Rough figures, taken from calculations and perturbed at random.

Modelling the GaAs-on-Ge(001) heterojunction with approximate HSE06, one finds that the conduction band offset E_c(GaAs) − E_c(Ge) is about -0.22 eV.
At the approximate r2SCAN level, the conduction band offset E_c(Ge) − E_c(Si) for the junction formed by a layer of Ge on (111)-oriented Si is 0.24 eV.
For the conduction band offset E_c(In0.5Ga0.5As) − E_c(InP) for the In0.5Ga0.5As/InP(001) heterojunction, the approximate HSE06 value is about -0.2 eV.
What does approximate HSE06 give for the conduction band offset E_c(In0.5Al0.5As) − E_c(InP) of the In0.5Al0.5As/InP(001) heterojunction? 0.2 eV.
The predicted conduction band offset E_c(In0.5Ga0.5P) − E_c(GaAs) for the interface of In0.5Ga0.5P on GaAs(001), using approximate HSE06, is 0.12 eV.
Evaluating the conduction band offset E_c(GaP) − E_c(Si) for the interface of GaP on Si(001) with approximate r2SCAN gives about 0.2 eV.
For the conduction band offset E_c(AlAs) − E_c(GaAs) of the AlAs/GaAs(001) heterojunction, approximate HSE06 yields about 0.06 eV.
For a system consisting of the In0.25Ga0.75As/GaAs(001) heterojunction, the approximate HSE06 conduction band offset E_c(In0.25Ga0.75As) − E_c(GaAs) is -0.2 eV.
Result for the In0.5Al0.5As/In0.5Ga0.5As(001) heterojunction, approximate HSE06 level, conduction band offset E_c(In0.5Al0.5As) − E_c(In0.5Ga0.5As): 0.75 eV.
The approximate r2SCAN number for the conduction band offset E_c(InAs) − E_c(GaSb) of the InAs/GaSb(001) heterojunction is about -0.75 eV.
The entry for the Si0.75Ge0.25-on-Si(001) heterojunction (remark: the alloy is an ordered stand-in) records the approximate HSE06 conduction band offset E_c(Si0.75Ge0.25) − E_c(Si) as about -0.08 eV.
Based on approximate HSE06, the conduction band offset E_c(In0.25Ga0.75N) − E_c(GaN) for the In0.25Ga0.75N/GaN(0001) heterojunction is estimated at -0.50 eV.
We report the approximate HSE06 conduction band offset E_c(Ge) − E_c(Si) for the junction formed by a layer of Ge on (110)-oriented Si as about 0.0 eV.
For the Si0.5Ge0.5-on-Ge(001) heterojunction (remark: the alloy is an ordered stand-in), the conduction band offset E_c(Si0.5Ge0.5) − E_c(Ge) at the approximate HSE06 level of theory is -0.29 eV.
At the approximate r2SCAN level, the conduction band offset E_c(Al0.5Ga0.5As) − E_c(GaAs) for the Al0.5Ga0.5As/GaAs(001) heterojunction is 0.29 eV.
Estimated conduction band offset E_c(InAs) − E_c(GaSb) for the interface of InAs on GaSb(001) (approximate r2SCAN): about -0.9 eV.
The conduction band offset E_c(Ge) − E_c(Si0.25Ge0.75) obtained with approximate r2SCAN for the interface of Ge on Si0.25Ge0.75(001) (remark: the alloy is an ordered stand-in) is about 0.14 eV.
For the interface of Si on Si0.75Ge0.25(001) (remark: the alloy is an ordered stand-in), we find the approximate HSE06 conduction band offset E_c(Si) − E_c(Si0.75Ge0.25) to be -0.02 eV.
